Estimates from a network trained on simulations:

Compound; Symmetry; Theory; Energy separation of the spin-split conduction bands [meV]
tetragonal Cs9 I2 O2 Sb1; I4/mmm, no. 139; ML-r²SCAN + spin-orbit coupling; 0.0